Estimates, from a fitted model

ML-estimated enthalpy of formation [eV/at.]
AgU2N7 -0.58
Th<sub>7</sub>Co<sub>16</sub> -0.24
UMo<sub>2</sub> [Fd-3m] 0.04
ThCu<sub>3</sub> -0.19
U<sub>2</sub>H<sub>4</sub>GeO<sub>10</sub> -2.24
Ho<sub>2</sub>NpNi<sub>2</sub> -0.34
USn2 -0.33
ScPu7 -0.23